Estimates, from a fitted model

Table. ML-estimated elastic constant C12 [GPa].
Se0.25Ir0.75: 175
BaF3Rb: 22.0
Cd0.3Mg0.7O: 98
Ag2AuF5: 33.7
Li2Ca9Fe2P8: 33.8
BGe2: 52
Hg0.9Cd0.1: 34.0
Dy2Ti2S7 (space group Fd-3m, No. 227): 53
Ni0.18In0.82: 34.5
CeTiO4: 116
Ni0.4Cr0.6: 107
ZnFe2F6: 88
Zn0.6075Mn1.8225Fe0.47Ca0.12Al1.98Si3O12: 117
FePd4: 151
F3NiTl: 56
NiSn3: 49.0